Within ML-r2SCAN, the V_O^0 defect in Ge2 O7 Sr3 (space group I4/mmm) (O-rich) is found to have a formation energy of 4.57 eV.
Within ML-r2SCAN, the V_Co^0 defect in Co1 Fe4 Ni1 (space group C2/m) (Co-rich) is found to have a formation energy of 2.16 eV.
Within ML-r2SCAN, the V_Mg^0 defect in Cu2 La2 Mg3 O10 Pt1 (space group C2/m) (Mg-rich) is found to have a formation energy of 6.41 eV.
A neutral S vacancy in BiP3S6 (space group P21/m) (S-rich) was studied in ML-r2SCAN+rVV10, where its formation energy equals 0.92 eV.
The V_Fe^0 defect in Fe2 Pd1 Sn1 (space group Fm-3m) (Fe-rich) was studied in ML-r2SCAN, where its formation energy equals 0.04 eV.
A neutral La vacancy in LaLuCo3Pd5 (space group Im-3m) (La-rich) was studied in ML-r2SCAN, where its formation energy equals 3.30 eV.
The V_Sc^0 defect in Fe1 Ge2 Sc2 (space group C2/m) (Sc-rich) was studied in ML-r2SCAN, where its formation energy equals 2.99 eV.
The V_Se^0 defect in B1 Ba1 Cu1 Se2 (space group Pbca) (Se-rich) was studied in ML-r2SCAN, where its formation energy equals 3.55 eV.
The V_Si^0 defect in ordered Li2CdSi0.5Ge0.5O4 (space group P-1) (Si-rich) was studied in ML-r2SCAN, where its formation energy equals 13.03 eV.
The V_Se^0 defect in Ag3 Se4 Sn1 (space group P-43m) (Se-rich) was studied in ML-r2SCAN, where its formation energy equals 0.89 eV.
A neutral Cu vacancy in AgCuZnSnTe4 (space group I-4) (Cu-rich) was studied in ML-r2SCAN+rVV10, where its formation energy equals 0.21 eV.
Within ML-r2SCAN, the V_C^0 defect in C2 Co1 Zr1 (space group Amm2) (C-rich) is found to have a formation energy of 1.00 eV.
Within ML-r2SCAN, the V_O^0 defect in C14H8O2N2Br2 (space group P-1) (O-rich) is found to have a formation energy of 2.64 eV.
Within ML-r2SCAN+rVV10, the V_Cu^0 defect in Cu1 O3 Si1 (space group Pmma) (Cu-rich) is found to have a formation energy of 3.59 eV.
The V_Zn^0 defect in Ir2 La5 Zn5 (space group C2/m) (Zn-rich) was studied in ML-r2SCAN, where its formation energy equals 0.84 eV.
Within ML-r2SCAN+rVV10, the V_In^0 defect in As3 In5 Se3 (space group Cm) (In-rich) is found to have a formation energy of 3.19 eV.
Within ML-r2SCAN+U, the V_In^0 defect in In1 Li1 O4 Zn2 (space group I4/mmm) (In-rich) is found to have a formation energy of 7.01 eV.
Within ML-r2SCAN, a neutral In vacancy in AgInTiS3 (space group Cmcm) (In-rich) is found to have a formation energy of 0.69 eV.
The V_O^0 defect in Mo1 O5 Sr2 (space group C2/m) (O-rich) was studied in ML-r2SCAN, where its formation energy equals 4.11 eV.
A neutral O vacancy in IrCrO3 (space group R-3) (O-rich) was studied in ML-r2SCAN+U, where its formation energy equals 4.14 eV.
Within ML-r2SCAN, the V_Ba^0 defect in Ba2 Nb2 O7 (space group P21) (Ba-rich) is found to have a formation energy of 9.84 eV.
The V_Th^0 defect in Ga2 Mn4 Si1 Th9 (space group P4/mmm) (Th-rich) was studied in ML-r2SCAN, where its formation energy equals 1.63 eV.
A neutral Mo vacancy in Ac5Mo2O12 (space group C2/m) (Mo-rich) was studied in ML-r2SCAN, where its formation energy equals 4.25 eV.
Within ML-r2SCAN, the V_Ga^0 defect in Ga1 Ti1 Y1 (space group P4/nmm) (Ga-rich) is found to have a formation energy of 2.88 eV.